Machine-learning estimates, not calculations

Task: estimate the ML-estimated HSE06 result for a complex of substitutional Ba on the C sublattice and C in place of one Si atom in 4H-SiC (remark: shallow levels aren't counted).
Answer: transition level above valence band (+2/+1) 0.88 eV

Task: estimate the surrogate HSE06 result for a complex of a Cd atom occupying a Ga site and Zn substituting for Ga in wurtzite GaN (remark: shallow levels aren't counted).
Answer: ε(-1/-2) − E_V 1.23 eV